# Approximate values from a learned model for materials that may not exist (not calculations)

an ML model of a dielectric-dependent hybrid + SOC predicts that Ba0.5Pb0.5Hf0.5Sn0.5O3/BaZr0.75Ti0.25O3 on KTa0.25Sb0.75O3(001) (remark: this method failed a lab check) has a conduction band lineup (BaZr$_{0.75}$Ti$_{0.25}$O$_{3}$ measured from Ba$_{0.5}$Pb$_{0.5}$Hf$_{0.5}$Sn$_{0.5}$O$_{3}$) of -0.48 eV.